Compound & Functional & Remark & Electron Schottky barrier [eV] \\
\hline
AuSn/β-Ga$_2$O$_3$(001) contact & ML-r²SCAN with HSE06 band edges & this method failed a lab check & 0.9 \\
Hf2Au on Ga2AsSb(001) & ML-r²SCAN with HSE06 band edges & this method failed a lab check & 0.0 \\